Surrogate-model predictions.

We ran ML-G0W0 with spin-orbit coupling on Ba3La6Gd4O18 (space group Pccn) and found that its predicted band gap is 5.24 eV.